Estimates from a network trained on simulations for possibly hypothetical materials:

With ML-r2SCAN+rVV10, we obtain for monolayer BiOI on Td-WTe2 a work of adhesion W_adh for rigid separation of 0.21 J m⁻². With ML-r2SCAN with HSE06 band edges, we obtain for VGe2 on an AlGaSb2 (110) substrate (remark: this method failed a lab check) an n-type Schottky barrier of 0.43 eV. With ML-r2SCAN+rVV10, we obtain for amorphous Ta63Y27Ni7Al3 oxide (remark: a learned potential made the glass) a mass per unit volume of 7.13 g cm⁻³. Calculations on the (001) face of orthorhombic Sc2GeSe (Pmmn) with ML-DFT-r2SCAN yield a work function φ of 4.10 eV. Calculations on rhombohedral NaBe3Ga4Cu3O11 (R3m) with ML-HSEsol yield an E_f of -1.92 eV/atom. With ML-DFT-r2SCAN, we obtain for V_N^{×} in monoclinic Sr2TaN3 (strontium tantalum nitride) (C2/c) (N-rich) an E_f of 3.72 eV. Calculations on rhombohedral BiMn2InO6 (bismuth manganese indium oxide) (R3) with ML-r2SCAN+U, with HSE06's ε∞ yield a static dielectric constant of 26.7. With ML-HSE06 with spin–orbit coupling, we obtain for the interface of Al0.625Ga0.375As with InAs0.125P0.875, strained to In0.625Al0.375As (001) (remark: this method failed a lab check) a valence-band offset (Al0.625Ga0.375As minus InAs0.125P0.875) of 0.23 eV. Calculations on the (0001) face of rhombohedral KTmO2 (potassium thulium oxide) (R-3m) with ML-DFT-r2SCAN yield a surface energy of 0.79 J m⁻². Calculations on YPdCuSn (F-43m) with ML-DFT-r2SCAN yield a B_0 of 108 GPa. With ML-DFT-r2SCAN, we obtain for non-crystalline (In2O3)0.481(PbO)0.473(Ga2O3)0.046 (remark: a learned potential made the glass) a static relative permittivity of 17.7. Calculations on hexagonal Zr6NiSi2 (zirconium nickel silicide) (P-62m) with ML-DFT-r2SCAN yield a B_0 of 126 GPa. Calculations on tetragonal intermetallic Mg5Cu6Pd5Au4 (P4/mmm) with ML-DFT-r2SCAN yield a B_0 of 129 GPa. Calculations on amorphous Nb83Ga13Ti4 oxide with ML-r2SCAN+rVV10 (remark: a learned potential made the glass) yield a mass per unit volume of 4.20 g cm⁻³. Calculations on ZrZn on an AlP (001) substrate with ML-r2SCAN with HSE06 band edges (remark: this method failed a lab check) yield an n-type Schottky barrier of 0.46 eV. With ML-r2SCAN+rVV10, we obtain for Ca(111) on Pt2Si(100) (ThH2 structure) (remark: this method failed a lab check) a work of separation W_sep of 3.01 J m⁻². Calculations on rhombohedral Zn3AsPO8 (R3) with ML-DFT-r2SCAN yield an effective mass of electrons of 0.43 m₀. Calculations on the (102) face of tetragonal NaCa2ScSe4 (sodium calcium scandium selenide) (I-42m) with ML-DFT-r2SCAN yield a surface energy of 0.48 J m⁻². Calculations on a-ZrTiO4 on an InAlAs2 substrate with ML-r2SCAN with hybrid band edges (remark: a learned potential made the glass; this method failed a lab check) yield a CBO (ZrTiO4 relative to InAlAs2) of 0.70 eV. Calculations on the largely disordered Bi3Cr–a-Al2O3 interface, interfacial oxygen 7 nm⁻² with ML-DFT-r2SCAN (remark: a learned potential made the glass) yield a work of adhesion W_ad for rigid separation of 1.97 J m⁻². Calculations on orthorhombic Mg2In2N3 (magnesium indium nitride) (Cmc2_1) with ML-DFT-HSE06 yield a predicted electronic band gap of 0.00 eV. Calculations on HfPt3 on an InGaP2 (110) substrate with ML-DFT-r2SCAN yield an energy per unit interface area of 0.95 J m⁻². Calculations on the interface of Al0.1875Ga0.8125N with In0.375Ga0.625N, strained to Al0.625Ga0.375N (10−10) with ML-HSE06 with spin–orbit coupling (remark: this method failed a lab check) yield a valence-band offset (Al0.1875Ga0.8125N minus In0.375Ga0.625N) of -0.59 eV. Calculations on cubic palladium diselenide with ML-r2SCAN+rVV10 yield an elastic shear modulus of 25.1 GPa. Calculations on the interface of Ge0.875Sn0.125 with Si0.1875Ge0.8125, strained to GaAs (110) with ML-HSE06 with spin–orbit coupling (remark: this method failed a lab check) yield a conduction-band offset (Si0.1875Ge0.8125 minus Ge0.875Sn0.125) of 0.19 eV. With ML-r2SCAN+rVV10, we obtain for N-terminated ε-TaN-structured TaN (11−21) covered by Nb (110) (remark: this method failed a lab check) a work of separation W_sep of 4.04 J m⁻². With ML-DFT-HSE06, we obtain for monoclinic BaCa2PdO5 (barium calcium palladium oxide) (P2_1) a predicted electronic band gap of 2.57 eV. With ML-DFT-r2SCAN, we obtain for cubic Mo3Ni20P6 (molybdenum nickel phosphide) (Fm-3m) an elastic shear modulus of 75 GPa. Calculations on C on P's site in KBaP (P-62m) with ML-DFT-HSE06 (remark: further charges may be stable) yield a (+/0) level relative to the valence band maximum of 0.69 eV. With ML-r2SCAN with hybrid band edges, we obtain for a-Ho0.9B0.1O0.6N0.6 on a GaN substrate (remark: a learned potential made the glass; this method failed a lab check; 4f levels left out) a CBO (Ho0.9B0.1O0.6N0.6 relative to GaN) of 0.69 eV. With ML-r2SCAN+rVV10, we obtain for P63/mmc Ho(10-11) on Pnma Sb2S3(100) (remark: this method failed a lab check) a work of separation W_sep of 3.60 J m⁻². Calculations on AlAs0.3125P0.6875/Ge on Si0.5Ge0.5(001) with ML-HSE06 with spin–orbit coupling (remark: this method failed a lab check) yield a valence-band offset (AlAs0.3125P0.6875 minus Ge) of -1.56 eV.